# Approximate values from a learned model for known or invented materials (not first-principles results)

Ca2GeO3 in P63cm by ML-r2SCAN => estimated min. direct gap 2.88 eV
C6AlF15 in R-3 by ML-HSE06 => estimated min. direct gap 7.42 eV
Cr3CuGe3Pd2O18 in I4mm by ML-HSE06 => estimated min. direct gap 1.36 eV
CaSb2F12 in P-1 by ML-HSE06 => estimated min. direct gap 7.44 eV
Ca6Zn2NiO9 in P6/mmm by ML-HSE06 => estimated min. direct gap 3.95 eV
Sr12In2Si3Te6N10 in R-3c by ML-r2SCAN => estimated min. direct gap 1.87 eV
Li3FeO3 in C2/m by ML-HSE06 => estimated min. direct gap 4.05 eV
Ag2YInTe4 in I-4 by ML-r2SCANh => estimated min. direct gap 2.02 eV